# Predictions of a model fitted to DFT (not first-principles results)

Calculations on the ThS₂ (001)/Ga₂AsP (100) [zincblende (110)] interface with ML-r²SCAN+rVV10 with HSE06 band edges yield a valence-band offset (ThS₂ minus Ga₂AsP) of -0.8 eV.
Calculations on P63/mmc WSe2(0001) on Fm-3m PbSe(100) with ML-r²SCAN+rVV10 with HSE06 band edges yield a valence-band offset (WSe₂ minus PbSe) of -0.5 eV.